# Machine-learning estimates for known or invented materials (not first-principles results)

1. W3SeO8 (P-1, No. 2), O and Se on each other's sites, charge: 0: ML-r2SCAN+rVV10 energy to exchange two nearby atoms 3.65 eV
2. KLi2CeSb2 (P-3m1, No. 164), K and Li on each other's sites, charge: 0: ML-r2SCAN energy to exchange two nearby atoms 1.72 eV
3. CuAuCrO5 (P1, No. 1), Cu and Au on each other's sites, charge: 0: ML-r2SCAN+U+rVV10 energy to exchange two nearby atoms 0.23 eV
4. LaScPt2 (P4/mmm, No. 123), La and Sc on each other's sites, charge: 0: ML-r2SCAN energy to exchange two nearby atoms 0.56 eV
5. C10H24AlNO (P-1, No. 2), N and Al on each other's sites, charge: 0: ML-r2SCAN energy to exchange two nearby atoms 4.38 eV
6. Hg2Co2O7 (Fd-3m, No. 227), Hg and Co on each other's sites, charge: 0: ML-r2SCAN energy to exchange two nearby atoms 2.13 eV
7. Sr2MgAg3Ge4 (P-4m2, No. 115), Ag and Mg on each other's sites, charge: 0: ML-r2SCAN energy to exchange two nearby atoms -0.08 eV
8. Ga3VS4 (P-43m), Ga and V on each other's sites, charge: 0: ML-r2SCAN energy to exchange two nearby atoms 1.49 eV
9. GaPt2 (I4/mmm, No. 139), Pt and Ga on each other's sites, charge: 0: ML-r2SCAN energy to exchange two nearby atoms 1.79 eV
10. Cd7Zn8GeSe8S8 (P1), Se and Ge on each other's sites, charge: 0: ML-r2SCAN energy to exchange two nearby atoms 2.32 eV
11. BaPdC2 (P41, No. 76), Ba and C on each other's sites, charge: 0: ML-r2SCAN energy to exchange two nearby atoms 6.80 eV
12. Cu2ZnSnTe3O (Cm, No. 8), Cu and Zn on each other's sites, charge: 0: ML-r2SCAN+rVV10 energy to exchange two nearby atoms 0.09 eV
13. AgTeO4 (Pca21, No. 29), Ag and Te on each other's sites, charge: 0: ML-r2SCAN energy to exchange two nearby atoms 2.34 eV
14. BeSnAs2 (P-4m2, No. 115), Be and Sn on each other's sites, charge: 0: ML-r2SCAN energy to exchange two nearby atoms 0.74 eV
15. YAl2Ge2 (P-3m1), Al and Ge on each other's sites, charge: 0: ML-r2SCAN energy to exchange two nearby atoms 1.61 eV
16. CoIr5 (Pccn, No. 56), Co and Ir on each other's sites, charge: 0: ML-r2SCAN energy to exchange two nearby atoms -0.09 eV